Rough figures, taken from calculations and perturbed at random.

As for substitutional Al on the Ga or In site at the In0.5Ga0.5As/InP(001) heterointerface (1.43×10¹⁴ per cm²), the interface segregation energy with respect to a bulk-like site in In0.5Ga0.5As with approximate r²SCAN comes out at about -0.11 eV.
The approximate r²SCAN data give the ΔE_seg per defect for a Σ5(310) grain boundary in Cu, second form, with O in hole 2 and S for its tight atom as -1.1 eV.
The approximate HSE06 transition level ε(+2/+1) measured from the VBM for Si at the Hf position next to W at the Hf position in m-hafnium dioxide is about 3.3 eV.
With exchange and correlation described by approximate r²SCAN, the lowest total energy found for defects 3.61 Å apart minus that of the nearest pair in the 0 charge state for Mg at the Si position next to O at the C position in 4H-carborundum is about 2.03 eV.
Turning to La at the Ca position next to interstitial H in calcium difluoride (CaF2) (#225) (remark: La_Ca–H_i(+2) is lower with its parts further apart), the approximate HSE06 metastable transition level ε(+2/+1) measured down from the CBM amounts to 4.2 eV.
For reference, the approximate r²SCAN lowest total energy found for defects 4.77 Å apart minus that of the nearest pair in the 0 charge state for Ba on Hf's site next to a vacancy of O in monoclinic HfO2 (P21/c) is about 2.11 eV.
The approximate r2SCAN (VASP) ΔE_seg per defect for a Σ9(221) CSL boundary in Co with N inserted interstitially at site 1 is about -0.97 eV.
At the approximate r²SCAN level, the transition level ε(0/-1) measured from the VBM for Al at the Si position next to B at the C position in 4H-carborundum (#186) is about 0.53 eV.
In the approximate r²SCAN description of selenium in tantalum at 600 K, the Gibbs energy of GB segregation is about -3.0 eV.
Result for N on O's site next to Ti on In's site in bixbyite In2O3 (Ia-3), approximate r²SCAN level, metastable transition level ε(+2/+1) measured from the VBM: 0.93 eV.
Method: approximate r²SCAN; property: ΔE_seg per defect; structure: a Σ7(123) grain boundary in Mo with P in hole 1 and Cl for its roomy atom; value: about -1.7 eV.
The n-type Schottky barrier for an IrSn/InP (001) Schottky contact (remark: this method failed its lab check), according to approximate r2SCAN with HSE06 band edges, is about 0.07 eV.
In approximate r2SCAN+rVV10, the work of separation (WoS) associated with Pm-3m TiRu(100) on P4/mmm NbRu(101) is 5.24 J/m^2.
